Learned estimates of DFT results for real and hypothetical materials (not first-principles results).

When Mo2CaO4 [I41/amd] is calculated with ML-r2SCAN+U, the energy separation to the next valence band of the same spin is 0.022 eV.